Properties predicted by machine learning (not first-principles results).

ML-r2SCAN+rVV10 run on Cs2PtI6 (#148) finished: ΔE_f = -0.93 eV per atom
ML-DFT-HSE06 run on Al4As3P (#215), N_As defect (remark: further charges may be stable) finished: (1-/0) acceptor level above the valence band = 2.13 eV
ML-r2SCAN+rVV10 run on Ga3O3N (#166) finished: predicted E_g = 2.43 eV
ML-DFT-r2SCAN run on (115) Ti2Si surface (#70) finished: workfunction = 4.08 eV
ML-DFT-r2SCAN run on Sn (#141), dilute Al dopant finished: heat of solution with respect to the pure elemental solute = 0.38 eV
ML-r2SCAN+rVV10 with HSE06 band edges run on Y(0001)/rhombohedral oxyfluoride-structured YOF(0001) finished: φ_Bn = 1.42 eV
ML-r2SCAN+rVV10 run on amorphous Si0.76Mg0.2Al0.04Ox (remark: a learned potential made the glass) finished: density = 2.41 g/cm3
ML-DFT-r2SCAN run on HAs2 (#60) finished: G = 6.7 GPa
ML-DFT-r2SCAN run on Sr9Zn4 (I4/m) finished: ω_p = 2.02 eV
ML-DFT-r2SCAN run on Hf2Cr3Al (R-3m) finished: G = 71 GPa
ML-r2SCAN+rVV10 run on ErAgP2Se6 (#163) (remark: 4f levels left out) finished: predicted E_g = 1.95 eV
ML-r2SCAN+U run on ZnOs(PO4)2 (#81), 300 K finished: isotopically pure lattice thermal conductivity = 3.11 W/m-K
ML-DFT-r2SCAN run on (210) Ba2HfTiO6 surface (#225), from the bulk band edges finished: ionization energy = 5.50 eV
ML-DFT-r2SCAN run on Ca3Nb8CoSnO13 (#71) finished: ω_p = 2.24 eV
ML-r2SCAN+rVV10 with HSE06 band edges run on Rh(110)/monolayer α-In2Se3 (tetrahedral In down) junction (remark: this method failed a lab check) finished: φ_Bn = 0.28 eV
ML-r2SCAN with HSE06 band edges run on Ge(110) with a LaZn overlayer (remark: this method failed a lab check) finished: φ_Bn = 0.60 eV
ML-r2SCAN+U run on MgSb2O6 (#150) finished: predicted E_g = 2.54 eV
ML-DFT-r2SCAN run on Pb dissolved in Ag at 500 K finished: grain boundary segregation free energy = -0.32 eV
ML-DFT-r2SCAN run on ZnGaSnSb3 (#44) finished: predicted E_g = 0.00 eV
ML-HSE06 + spin-orbit coupling run on AlP/AlAsP (P fraction 0.5) on GaAs(001) (remark: this method failed a lab check) finished: electron barrier from AlP into AlAs0.5P0.5 = 0.20 eV
ML-PBEsol+U run on AuTeO4 (#21) finished: static ε_r = 14.2
ML-DFT-r2SCAN run on AgVO2F2 (#11), 300 K finished: isotopically pure lattice thermal conductivity = 1.55 W/m-K
ML-DFT-r2SCAN run on SrInGe2Mg (P4/mmm) finished: ω_p = 5.39 eV
ML-DFT-r2SCAN run on Ti3Hg2 (P4/m) finished: predicted E_g = 0.00 eV
an ML model of a dielectric-dependent hybrid + spin-orbit coupling run on SrSn0.25Ti0.75O3/KTaO3 on La0.5Bi0.5In0.5Y0.5O3(001) (remark: this method failed a lab check) finished: hole barrier from SrSn0.25Ti0.75O3 into KTaO3 = 0.12 eV
ML-DFT-r2SCAN run on amorphous Si0.4Cu0.24Ti0.2B0.16 (remark: a learned potential made the glass) finished: energy of formation from the elements = -0.12 eV per atom
ML-r2SCAN+rVV10 run on Fm-3m LaSe(100) deposited on R-3m RbTmO2(0001) (remark: this method failed a lab check) finished: work of separation per unit area = 0.19 J/m^2
ML-r2SCAN+rVV10 run on ScRu2 (#12) finished: ΔE_f = -0.32 eV per atom
ML-DFT-r2SCAN run on TaTi2B4PdW (P-3m1) finished: G = 146 GPa
ML-DFT-r2SCAN run on amorphous Ti0.69Hf0.31Ox (remark: a learned potential made the glass) finished: static dielectric constant = 26.5
ML-HSE06 + spin-orbit coupling run on AlGaSb (Al fraction 0.875)/In0.125Al0.875As0.0625Sb0.9375 on InP(001) (remark: this method failed a lab check) finished: hole barrier from Al0.875Ga0.125Sb into In0.125Al0.875As0.0625Sb0.9375 = 0.02 eV
ML-r2SCAN+rVV10 with HSE06 band edges run on Pnma Bi2S3(100)/P-4m2 AlInAs2(100) [zincblende (110)] heterostructure finished: hole barrier from Bi2S3 into AlInAs2 = -1.40 eV